Estimated by a model fitted to DFT

When Ca occupying one Hf site in the first coordination shell of Ta on the Hf sublattice in polar orthorhombic HfO2 is calculated with surrogate HSE06, the stabilization energy of the pair in Ca_Hf(-2) + Ta_Hf(+1) → Ca_Hf–Ta_Hf(-1) is 0.51 eV. We ran estimated HSE06 on the Sn_Al-Zr_Al pair in wurtzite AlN (space group P63mc) and found that its energy lowering upon pairing, Sn_Al(-1) + Zr_Al(-1) → Sn_Al–Zr_Al(-2) is 1.03 eV. When the 1NN complex of one H atom in an interstitial position with a single Nb atom replacing Si in β-Si3N4 is calculated with ML-estimated HSE06, the binding energy for Nb_Si(+1) + H_i(-1) → Nb_Si–H_i(0) is 2.07 eV. When the Cd_Si-Na_Si pair in alpha-quartz SiO2 is calculated with ML-estimated HSE06, the complex binding energy for total charge -3 is -0.05 eV. We ran ML-HSE06 on a complex of substitutional Cl on the C sublattice and S at a C site in 4H-SiC (space group P63mc) and found that its defect-pair binding energy for Cl_C(+1) + S_C(+2) → Cl_C–S_C(+3) is -0.5 eV. We ran ML-HSE06 on the Si_Ga-Ni_i pair in β-Ga2O3 and found that its complex binding energy for total charge +1 is 0.02 eV. We ran estimated HSE06 on Sr occupying one Ga site paired with Sn at a site normally held by Ga at nearest-neighbour distance in crystalline InGaZnO4, with Ga and Zn ordered in rows and found that its complex binding energy for total charge +1 is 0.12 eV.